Estimates for ideal, clean interfaces

Task: estimate the ML-r2SCAN+rVV10 result for B1 LaBi (100)/body-centered cubic Li (110).
Answer: work of separation 0.96 J/m²

Q: What does ML-r2SCAN+rVV10 give for Pd (001) in contact with Li3PO4 (110) (lithiophosphate type) (remark: this method failed a lab check: a work of adhesion's change between two substrates)?
A: The work of separation is 0.63 J/m².

Task: estimate the ML-r2SCAN+rVV10 result for NiAl (110) in contact with LaScO3 (001) (orthorhombic perovskite type) (remark: this method failed a lab check: a work of adhesion's change between two substrates).
Answer: work of separation 1.49 J/m²

Q: What does ML-r2SCAN+rVV10 give for cubic FeRh (110)/body-centered cubic Ta (110)?
A: The work of separation is 4.46 J/m².

Q: What does ML-r2SCAN+rVV10 give for orthorhombic P (010)/orthorhombic SrCaSi (100)?
A: The work of separation is 1.03 J/m².

Q: What does ML-r2SCAN+rVV10 give for tetragonal Ni3P (110)/body-centered cubic Ta (110)?
A: The work of separation is 4.23 J/m².

Q: What does ML-r2SCAN+rVV10 give for cubic TaN (100)/trigonal Ti2O (0001)?
A: The work of separation is 4.33 J/m².

Q: What does ML-r2SCAN+rVV10 give for cubic Fe (100)/B2 TbZn (100)?
A: The work of separation is 3.24 J/m².

Task: estimate the ML-r2SCAN+rVV10 result for monoclinic TaSb2 (10-1)/cubic MgS (100) (remark: this method failed a lab check: work of separation).
Answer: work of separation 0.3 J/m²

Q: What does ML-r2SCAN+rVV10 give for Pm-3m HoTl(110) on Cmc21 Ge2ON2(100) (remark: this method failed a lab check: work of separation)?
A: The work of separation is 3.31 J/m².

Q: What does ML-r2SCAN+rVV10 give for hexagonal AuSn (10-11)/orthorhombic SnS (100) (remark: this method failed a lab check: work of separation)?
A: The work of separation is 0.63 J/m².

Q: What does ML-r2SCAN+rVV10 give for Pu2C3-type Y2C3 (100)/tetragonal AlGaAs2 (001) [zincblende (100)] (remark: this method failed a lab check: work of separation)?
A: The work of separation is 2.09 J/m².

Task: estimate the ML-r2SCAN+rVV10 result for monoclinic ZrSe3 (101)/orthorhombic ZnAs (010).
Answer: work of separation 0.42 J/m²

Task: estimate the ML-r2SCAN+rVV10 result for hexagonal NdGa2 (10-12)/bct In (001).
Answer: work of separation 1.7 J/m²

Task: estimate the ML-r2SCAN+rVV10 result for tetragonal Mo2N (100)/hexagonal Co (0001).
Answer: work of separation 3.82 J/m²

Task: estimate the ML-r2SCAN+rVV10 result for tetragonal YB4 (001)/tetragonal HfSiS (001).
Answer: work of separation 1.51 J/m²